Crystal	Symmetry	Case	Method	IP [eV]
Ag2HgGeS4	I-42m	(001) surface	ML-DFT-r2SCAN	5.3
Ca2YPaSb4 (001)	P2/m	-	ML-DFT-r2SCAN	3.4
AgMg2BS4 (010)	Pmn21	-	ML-DFT-r2SCAN	6.1
InBi5(OH)6F12 (0001)	P-3	-	ML-DFT-r2SCAN	7.3
Sr4SeSI4 (110)	P1	-	ML-r2SCAN+rVV10	5.8
Li5PO5 (31-2)	C2/m	-	ML-DFT-r2SCAN	4.9
LaAs (100)	F-43m	-	ML-DFT-r2SCAN	4.0
S6N2F4 (30-2)	P21/c	-	ML-r2SCAN+rVV10	6.7
AgSb2TaTe2O10 (11-1)	P-1	-	ML-DFT-r2SCAN	5.5
LiGdO3·H2O (100)	P21/m	-	ML-r2SCAN+rVV10	5.3
AgTlS2 (010)	C2/c	-	ML-DFT-r2SCAN	5.3
CuHgAlTe3	C222	(001) surface	ML-DFT-r2SCAN	5.0
AgMgAlTe3 (110)	I-42d	-	ML-DFT-r2SCAN	5.7
Ni8PtGa18S36 (010)	C2/m	-	ML-r2SCAN+rVV10	5.2
orthorhombic BiF3 (011)	-	-	ML-DFT-r2SCAN	7.9
CaBe4CN2 (071)	Amm2	-	ML-DFT-r2SCAN	3.4